# Predictions of a model fitted to DFT for materials that may not exist (not simulated directly)

formula & symmetry & functional & electron effective mass [m_e] \\
\hline
Ba6Sr3Co5W4O26 & C2/m & ML-r2SCAN+U & 1.98 \\
BaMg3Ti8Se20 & Fdd2 & ML-DFT (r2SCAN) & 1.41 \\
BaBe(PO4)F & Cc & ML-DFT (r2SCAN) & 0.51 \\
Ba2SiP2 & P21/c & ML-r2SCAN+rVV10 & 0.59 \\